Estimates, from a fitted model

For each compound: ML-estimated photoelectric threshold [electron volts]; ML-estimated high-frequency dielectric constant; ML-estimated Debye temperature θ_D [kelvin]
TaNb$_{2}$H$_{5}$CBr$_{3}$ 5.38 6.3 238